Neural-network predictions for known or invented materials (not simulated directly)

ML-r2SCAN+rVV10 with HSE06 band edges predicts that Ru (0001) in contact with SnO2 (101) has an n-type SBH of 0.2 eV. ML-r2SCAN+rVV10 with HSE06 band edges predicts that Be(0001) on CdF2(110) (fluorite structure) has an n-type SBH of 0.3 eV. ML-r2SCAN+rVV10 with HSE06 band edges predicts that CuZn (110) in contact with SrF2 (111) has an n-type SBH of 3.6 eV. ML-r2SCAN+rVV10 with HSE06 band edges predicts that Co (0001) in contact with Zr-terminated CaZrO3 (010) has an n-type SBH of 2.3 eV. ML-r2SCAN+rVV10 with HSE06 band edges gives Sn(100) on HfSiO4(101) (zircon structure) an n-type SBH of 3.5 eV. ML-r2SCAN+rVV10 with HSE06 band edges gives Sb (0001) in contact with LaPO4 (001) an n-type SBH of 3.5 eV. ML-r2SCAN+rVV10 with HSE06 band edges predicts that Pt(001) on LaInO3(001) (orthorhombic perovskite structure) has an n-type SBH of 2.1 eV. ML-r2SCAN+rVV10 with HSE06 band edges gives Pt (001) in contact with V2O5 (001) an n-type SBH of 0.5 eV. ML-r2SCAN+rVV10 with HSE06 band edges predicts that Be(0001) on NaF(001) (rock salt structure) has an n-type SBH of 5.2 eV. ML-r2SCAN+rVV10 with HSE06 band edges predicts that Ir(001) on ZnF2(100) (rutile structure) has an n-type SBH of 2.4 eV. ML-r2SCAN+rVV10 with HSE06 band edges gives Pd (111) in contact with SnO (001) an n-type SBH of -0.1 eV. ML-r2SCAN+rVV10 with HSE06 band edges gives Sn (100) in contact with Sr-terminated SrZrO3 (010) an n-type SBH of 1.6 eV. ML-r2SCAN+rVV10 with HSE06 band edges gives Ga (010) in contact with Al-terminated LiAlO2 (101) an n-type SBH of 2.9 eV. ML-r2SCAN+rVV10 with HSE06 band edges gives Al (001) in contact with MgF2 (101) an n-type SBH of 2.7 eV. ML-r2SCAN+rVV10 with HSE06 band edges predicts that Pd (111) in contact with NaCl (110) has an n-type SBH of 3.1 eV. ML-r2SCAN+rVV10 with HSE06 band edges gives Ir(111) on BaO(110) (rock salt structure) an n-type SBH of 1.3 eV. ML-r2SCAN+rVV10 with HSE06 band edges gives Cu(111) on LiNbO3(11−20) (lithium niobate structure) an n-type SBH of 0.8 eV. ML-r2SCAN+rVV10 with HSE06 band edges gives Sb (0001) in contact with Sb2O3 (100) an n-type SBH of 1.5 eV. ML-r2SCAN+rVV10 with HSE06 band edges gives Re (0001) in contact with SnO2 (101) an n-type SBH of 0.0 eV. ML-r2SCAN+rVV10 with HSE06 band edges gives V (110) in contact with BeAl2O4 (100) an n-type SBH of 4.2 eV. ML-r2SCAN+rVV10 with HSE06 band edges gives Al3Sc (111) in contact with SnO2 (100) an n-type SBH of -0.6 eV. ML-r2SCAN+rVV10 with HSE06 band edges predicts that Mo (110) in contact with CaSnO3 (001) has an n-type SBH of 0.2 eV. ML-r2SCAN+rVV10 with HSE06 band edges gives In (101) in contact with AlF3 (10−10) an n-type SBH of 1.7 eV. ML-r2SCAN+rVV10 with HSE06 band edges gives Cu(111) on BaF2(111) (fluorite structure) an n-type SBH of 3.6 eV. ML-r2SCAN+rVV10 with HSE06 band edges gives Cu (111) in contact with MgO (001) an n-type SBH of 3.7 eV. ML-r2SCAN+rVV10 with HSE06 band edges gives NiAl (110) in contact with CaMoO4 (112) an n-type SBH of 0.6 eV. ML-r2SCAN+rVV10 with HSE06 band edges gives Co(0001) on SiC(10−10) (4H structure) an n-type SBH of 1.6 eV. ML-r2SCAN+rVV10 with HSE06 band edges predicts that Ga (010) in contact with CaO (001) has an n-type SBH of 2.9 eV. ML-r2SCAN+rVV10 with HSE06 band edges predicts that Al (001) in contact with tetragonal zirconia-type ZrO2 (001) has an n-type SBH of 0.9 eV. ML-r2SCAN+rVV10 with HSE06 band edges gives La (111) in contact with CaF2 (110) an n-type SBH of 2.3 eV. ML-r2SCAN+rVV10 with HSE06 band edges predicts that TiAl (101) in contact with Na2O (111) has an n-type SBH of 2.4 eV. ML-r2SCAN+rVV10 with HSE06 band edges gives Ni (001) in contact with MgCO3 (10−14) an n-type SBH of 2.6 eV.